# Predictions of a model fitted to DFT for real and hypothetical materials

Compound  Space group  Case  Method  Migration barrier [eV]
TiAl₄SiGe₃  P4̄m2, tetragonal  germanium interstitial migration, path: the easiest  ML-r²SCAN on a learned potential's paths  0.52
Mg6PtO8  Fm-3m  O migration by the vacancy mechanism, charge: -2, path: the easiest  ML-HSE06 on a learned potential's paths  1.99
perovskite GdGaO₃  -  v_{Gd} migration, ion charge: 3, path: the easiest  ML-HSE06 on a learned potential's paths  3.74
Ti₂Sc₂C₃  C2/m, monoclinic  v_{C} migration, path: the easiest  ML-r²SCAN on a learned potential's paths  3.19